{"formula": "Ni₆TeAl₅", "sg": "Cmmm, #65", "xc": "ML-DFT (r2SCAN)", "remark": "without LO-TO splitting", "highest Γ-point phonon frequency [cm^-1]": 369}